I41/amd TiO2(101) on C2/c ZnSiO3(100), fit 2 by ML-r2SCAN+rVV10 with HSE06 band edges => valence band offset of TiO2 with respect to ZnSiO3 0.0 eV
R-3 SbI3(01-12)/R-3c AlF3(10-14) stack by ML-r2SCAN+rVV10 with HSE06 band edges => valence band offset of SbI3 with respect to AlF3 6.1 eV
P-4m2 InGaP2(100) [zincblende (110)]/P4/mmm Ca3BN3(110) stack by ML-r2SCAN+rVV10 with HSE06 band edges => valence band offset of InGaP2 with respect to Ca3BN3 -0.2 eV
P42/nmc ZrO2(100)/Fddd Ag2SO4(011) stack by ML-r2SCAN+rVV10 with HSE06 band edges => valence band offset of ZrO2 with respect to Ag2SO4 -0.6 eV
Pnma GeS(100)/R3m Sb2TeSe2(0001) stack, lattice match 2 by ML-r2SCAN+rVV10 with HSE06 band edges => valence band offset of GeS with respect to Sb2TeSe2 0.0 eV
Fm-3m GeTe(100)/C2/m As2Te3(001) stack by ML-r2SCAN+rVV10 with HSE06 band edges => valence band offset of GeTe with respect to As2Te3 0.6 eV
Fddd Sc2Te3(001)/P42/nmc ZrO2(001) stack by ML-r2SCAN+rVV10 with HSE06 band edges => valence band offset of Sc2Te3 with respect to ZrO2 4.4 eV
I-42d CuAlS2(110)/P3m1 CuScS2(11-20) stack by ML-r2SCAN+rVV10 with HSE06 band edges => valence band offset of CuAlS2 with respect to CuScS2 -0.3 eV
Ibam Ba2ZnSb2(010)/I-42d SiO2(110) stack by ML-r2SCAN+rVV10 with HSE06 band edges => valence band offset of Ba2ZnSb2 with respect to SiO2 5.3 eV
Pm-3m PbTiO3(100) on I-43m Li3NbO4(100) by ML-r2SCAN+rVV10 with HSE06 band edges => valence band offset of PbTiO3 with respect to Li3NbO4 1.3 eV
Fm-3m BaTe(100)/I-42d CuGaTe2(110) stack, lattice match 2 by ML-r2SCAN+rVV10 with HSE06 band edges => valence band offset of BaTe with respect to CuGaTe2 -0.7 eV
Fm-3m MgS(100)/Fm-3m LiCl(100) stack by ML-r2SCAN+rVV10 with HSE06 band edges => valence band offset of MgS with respect to LiCl 2.1 eV
R-3m Sb2Te3(0001)/Cmcm BaPdS2(010) stack by ML-r2SCAN+rVV10 with HSE06 band edges => valence band offset of Sb2Te3 with respect to BaPdS2 0.3 eV
I-42d ZnSnP2(110)/Pnma YF3(010) stack by ML-r2SCAN+rVV10 with HSE06 band edges => valence band offset of ZnSnP2 with respect to YF3 5.7 eV
R-3 ZnGeO3(0001)/P21/c Ag2SiS3(10-1) stack by ML-r2SCAN+rVV10 with HSE06 band edges => valence band offset of ZnGeO3 with respect to Ag2SiS3 -1.6 eV
I4mm BaSrTi2O6(100) [perovskite (110)]/R-3m B(10-11) stack by ML-r2SCAN+rVV10 with HSE06 band edges => valence band offset of BaSrTi2O6 with respect to B -3.2 eV
R-3m CuAlO2(01-12) on R-3m RbNdSe2(10-14) by ML-r2SCAN+rVV10 with HSE06 band edges (remark: 4f levels left out) => valence band offset of CuAlO2 with respect to RbNdSe2 -0.5 eV
Fm-3m LiCl(100)/P-3m1 SrMg2Sb2(0001) stack by ML-r2SCAN+rVV10 with HSE06 band edges => valence band offset of LiCl with respect to SrMg2Sb2 -4.5 eV
Fm-3m CsF(110)/I-42d ZnGeP2(100) stack by ML-r2SCAN+rVV10 with HSE06 band edges => valence band offset of CsF with respect to ZnGeP2 -3.3 eV
P63/mmc WSe2(0001)/P-3m1 CaCd2Sb2(0001) stack by ML-r2SCAN+rVV10 with HSE06 band edges => valence band offset of WSe2 with respect to CaCd2Sb2 -1.2 eV
Fm-3m NaCl(110) on P2/c ZnWO4(110) by ML-r2SCAN+rVV10 with HSE06 band edges => valence band offset of NaCl with respect to ZnWO4 0.2 eV
R3c BaB2O4(11-20)/P-421m BaS3(001) stack by ML-r2SCAN+rVV10 with HSE06 band edges => valence band offset of BaB2O4 with respect to BaS3 -1.6 eV
F-43m InSb(110) on P-3m1 BaMg2Sb2(0001) by ML-r2SCAN+rVV10 with HSE06 band edges => valence band offset of InSb with respect to BaMg2Sb2 0.3 eV
F-43m CdS(110)/I41/amd SrCu2O2(100) stack by ML-r2SCAN+rVV10 with HSE06 band edges => valence band offset of CdS with respect to SrCu2O2 -0.7 eV
Pm-3m BaSnO3(100)/I-42d CuInS2(110) stack by ML-r2SCAN+rVV10 with HSE06 band edges => valence band offset of BaSnO3 with respect to CuInS2 -2.0 eV
F-43m CdSe(110)/Pnna GeAsSe(001) stack by ML-r2SCAN+rVV10 with HSE06 band edges => valence band offset of CdSe with respect to GeAsSe 0.1 eV
F-43m YNiBi(110)/Ia-3 AgSbF6(110) stack by ML-r2SCAN+rVV10 with HSE06 band edges => valence band offset of YNiBi with respect to AgSbF6 3.2 eV
Ia-3 Sc2O3(110)/P42/nmc ZrO2(001) stack by ML-r2SCAN+rVV10 with HSE06 band edges => valence band offset of Sc2O3 with respect to ZrO2 0.5 eV
I4/m Ga2Te5(100)/P42/mnm SnO2(110) stack, lattice match 3 by ML-r2SCAN+rVV10 with HSE06 band edges => valence band offset of Ga2Te5 with respect to SnO2 2.7 eV
P63mc InN(10-10)/Pbcn BiVO4(010) stack by ML-r2SCAN+rVV10 with HSE06 band edges => valence band offset of InN with respect to BiVO4 1.5 eV
Fm-3m Rb2Se(110)/I-42d CdGeAs2(110) stack by ML-r2SCAN+rVV10 with HSE06 band edges => valence band offset of Rb2Se with respect to CdGeAs2 -1.4 eV
I4/mcm CsN3(110)/Fd-3m Si(111) stack by ML-r2SCAN+rVV10 with HSE06 band edges => valence band offset of CsN3 with respect to Si -0.8 eV